Output of a DFT surrogate for possibly hypothetical materials.

ML-DFT-r2SCAN run on Ta2VN5 (tantalum vanadium nitride) (space group #62), (011) surface plane finished: surface energy = 1.12 J/m²
ML-RPBE run on Ag6 Au4 Mo2 Pt13 Zr4 (130) surface (space group #63) finished: surface energy = 1.26 J/m²